{"formula": "BaO2", "sg": "C2/c", "case": "F on O's site", "xc": "ML-HSE", "remark": "further charges may be stable", "charge-state transition level (0/+) referenced to the VBM [eV]": 1.13}
{"formula": "monoclinic YAl7N8", "sg": "Cm, #8", "case": "zirconium on the yttrium site", "xc": "ML-r²SCAN with HSE06 band edges", "remark": "further charges may be stable", "charge-state transition level (0/+) referenced to the VBM [eV]": 4.12}
{"formula": "SiC", "sg": "P63mc", "case": "Mg on C's site", "xc": "ML-HSE", "remark": "further charges may be stable", "charge-state transition level (0/+) referenced to the VBM [eV]": 1.56}
{"formula": "orthorhombic Ca3AlSb3", "sg": "Cmce, #64", "case": "tellurium on the antimony site", "xc": "ML-HSE", "remark": "further charges may be stable", "charge-state transition level (0/+) referenced to the VBM [eV]": 0.87}
{"formula": "orthorhombic Ba2LaAlSe5", "sg": "Cmc2_1, #36", "case": "barium vacancy", "xc": "ML-DD-RSH-CAM", "remark": "further charges may be stable", "charge-state transition level (0/+) referenced to the VBM [eV]": 0.59}
{"formula": "MgO2", "sg": "Pa-3", "case": "S on O's site", "xc": "ML-r²SCAN with HSE06 band edges", "remark": "further charges may be stable", "charge-state transition level (0/+) referenced to the VBM [eV]": 1.37}
{"formula": "monoclinic Be2Sn2As3P", "sg": "C2, #5", "case": "tin vacancy", "xc": "ML-r²SCAN with HSE06 band edges", "remark": "further charges may be stable", "charge-state transition level (0/+) referenced to the VBM [eV]": 0.12}
{"formula": "beta-lithium arsenate", "case": "nitrogen on the oxygen site", "xc": "ML-HSE", "remark": "further charges may be stable", "charge-state transition level (0/+) referenced to the VBM [eV]": 1.33}